Surrogate-model predictions

Ccce AuSn4(010) on Pm-3m Sc3InN(110) was studied in surrogate r2SCAN+rVV10, where its ideal work of separation (W_sep) equals 2.03 J/m2. TaSe₃ (001) (P2₁/m)/Rb₂O (110) (Fm-3m) was studied in surrogate r2SCAN+rVV10 (remark: this method failed a lab check: work of separation), where its ideal work of separation (W_sep) equals 1.06 J/m2.